# Surrogate-model predictions for materials that may not exist (not calculations)

We ran ML-r2SCAN+U+rVV10 and HSE06 on cesium tetrachlorogallate (Pnma) and found that its electronic dielectric constant is 2.5.
We ran ML-r2SCAN+U and HSE06 on CrO7SbSi2 (C2) and found that its electronic dielectric constant is 3.8.
When In5P3S3 (Pmm2) is calculated with ML-HSE06, the electronic dielectric constant is 6.8.
When F8FeLi5 (Cmmm) is calculated with ML-r2SCAN, the electronic dielectric constant is 2.2.
We ran ML-r2SCAN on Mg2C (Fm-3m) and found that its r2SCAN electronic dielectric constant is 7.9.
When RbTe2Y (P6_3/mmc) is calculated with ML-HSE06, the electronic dielectric constant is 5.6.
We ran ML-r2SCAN on InNdO4Sr (I4mm) and found that its r2SCAN electronic dielectric constant is 4.1.
When GeNiSe3 (C2/m) is calculated with ML-HSE06, the electronic dielectric constant is 7.9.
When La2PdScO6 (C2/m) is calculated with ML-r2SCANh, the electronic dielectric constant is 5.2.
We ran ML-HSE06 on Hg2O7S2 (Imma) and found that its electronic dielectric constant is 3.1.
We ran ML-r2SCAN on germanium diiodide (P6_3/m) and found that its r2SCAN electronic dielectric constant is 6.3.
When MgSnSr2Te4 (P2/m) is calculated with ML-HSE06, the electronic dielectric constant is 8.